# Estimates from a network trained on simulations (not first-principles results)

Calculations on orthorhombic Y3O4Cl (Cmcm) (T = 300 K) with ML-DFT (r2SCAN) yield a heat-capacity-weighted anharmonic linewidth (% of frequency) of 2.43. Calculations on cubic Rb2NaFeI6 (Fm-3m) (T = 300 K) with ML-r²SCAN+U yield a heat-capacity-weighted anharmonic linewidth (% of frequency) of 7.90. With ML-DFT (r2SCAN), we obtain for monoclinic sodium orthoniobate (C2/c) (T = 300 K) a heat-capacity-weighted anharmonic linewidth (% of frequency) of 3.33. With ML-DFT (r2SCAN), we obtain for monoclinic Be5Si5Bi5As2P3 (Cc) (T = 300 K) a heat-capacity-weighted anharmonic linewidth (% of frequency) of 0.33. With ML-DFT (r2SCAN), we obtain for hexagonal La3NiGaS7 (P63) (T = 300 K) a heat-capacity-weighted anharmonic linewidth (% of frequency) of 2.21. Calculations on monoclinic Ge2As2S7 (C2/c) (T = 300 K) with ML-DFT (r2SCAN) yield a heat-capacity-weighted anharmonic linewidth (% of frequency) of 2.98. With ML-DFT (r2SCAN), we obtain for tetragonal strontium hydride chloride (P4/nmm) (T = 300 K) a heat-capacity-weighted anharmonic linewidth (% of frequency) of 2.22. With ML-r²SCAN+rVV10, we obtain for Na8CdSn2Sb5As (P21) (at 300 K) a heat-capacity-weighted anharmonic linewidth (% of frequency) of 5.57. With ML-DFT (r2SCAN), we obtain for YAuF6 (P422) (at 300 K) a heat-capacity-weighted anharmonic linewidth (% of frequency) of 4.01. Calculations on hexagonal K3La9O3(BO3)8 (P-62m) (T = 300 K) with ML-DFT (r2SCAN) yield a heat-capacity-weighted anharmonic linewidth (% of frequency) of 2.95. Calculations on triclinic ZrMnSb2S4O4 (P1) (T = 300 K) with ML-r²SCAN+U yield a heat-capacity-weighted anharmonic linewidth (% of frequency) of 4.90. With ML-DFT (r2SCAN), we obtain for Sr2AlRuO6 (Fm-3m) (at 300 K) a heat-capacity-weighted anharmonic linewidth (% of frequency) of 1.81. Calculations on orthorhombic BaNiPt2O6 (Cmmm) (T = 300 K) with ML-r²SCAN+U yield a heat-capacity-weighted anharmonic linewidth (% of frequency) of 0.75. Calculations on orthorhombic PtGeAs (Pbca) (T = 300 K) with ML-DFT (r2SCAN) yield a heat-capacity-weighted anharmonic linewidth (% of frequency) of 0.49. Calculations on Fe4Ti3O12 (C2/m) (at 300 K) with ML-r²SCAN+U yield a heat-capacity-weighted anharmonic linewidth (% of frequency) of 3.42. Calculations on monoclinic LaMoN3 (C2/c) (T = 300 K) with ML-DFT (r2SCAN) yield a heat-capacity-weighted anharmonic linewidth (% of frequency) of 2.15. With ML-r²SCAN+rVV10, we obtain for tetragonal Al2Te5 (I4/m) (T = 300 K) a heat-capacity-weighted anharmonic linewidth (% of frequency) of 1.08. With ML-r²SCAN+U, we obtain for trigonal W2ThO6 (P-31m) (T = 300 K) a heat-capacity-weighted anharmonic linewidth (% of frequency) of 1.36. With ML-DFT (r2SCAN), we obtain for monoclinic Al4Sn4Te4O21 (C2/c) (T = 300 K) a heat-capacity-weighted anharmonic linewidth (% of frequency) of 1.78. Calculations on tetragonal AgGaSnS4 (I-4) (T = 300 K) with ML-DFT (r2SCAN) yield a heat-capacity-weighted anharmonic linewidth (% of frequency) of 2.10. With ML-DFT (r2SCAN), we obtain for triclinic Al2Ge4O11 (P-1) (T = 300 K) a heat-capacity-weighted anharmonic linewidth (% of frequency) of 2.08. With ML-DFT (r2SCAN), we obtain for monoclinic Li3SnSi3O9I (C2/m) (T = 300 K) a heat-capacity-weighted anharmonic linewidth (% of frequency) of 2.75. With ML-DFT (r2SCAN), we obtain for rhombohedral GaCr3VS8 (R3m) (T = 300 K) a heat-capacity-weighted anharmonic linewidth (% of frequency) of 0.95. With ML-r²SCAN+rVV10, we obtain for Ca6SbAs3 (Cmc21) (at 300 K) a heat-capacity-weighted anharmonic linewidth (% of frequency) of 2.02. With ML-DFT (r2SCAN), we obtain for orthorhombic CaScO(BO3) (Ccc2) (T = 300 K) a heat-capacity-weighted anharmonic linewidth (% of frequency) of 2.92. Calculations on tetragonal Ga2SiTe (I-42d) (T = 300 K) with ML-r²SCAN+rVV10 yield a heat-capacity-weighted anharmonic linewidth (% of frequency) of 0.68. With ML-DFT (r2SCAN), we obtain for trigonal Ca3Al3Pt2SbO14 (P321) (T = 300 K) a heat-capacity-weighted anharmonic linewidth (% of frequency) of 4.59. With ML-r²SCAN+rVV10, we obtain for trigonal PtSeS (P3m1) (T = 300 K) a heat-capacity-weighted anharmonic linewidth (% of frequency) of 0.23. Calculations on monoclinic CaBe2CrN4 (P21) (T = 300 K) with ML-DFT (r2SCAN) yield a heat-capacity-weighted anharmonic linewidth (% of frequency) of 1.31. Calculations on tetragonal BaCu2SiTe4 (I-42m) (T = 300 K) with ML-r²SCAN+rVV10 yield a heat-capacity-weighted anharmonic linewidth (% of frequency) of 3.95. With ML-DFT (r2SCAN), we obtain for monoclinic Y2BiAlO6 (P21/c) (T = 300 K) a heat-capacity-weighted anharmonic linewidth (% of frequency) of 3.11. Calculations on BaNiO3 (P63cm) (at 300 K) with ML-r²SCAN+U yield a heat-capacity-weighted anharmonic linewidth (% of frequency) of 1.82.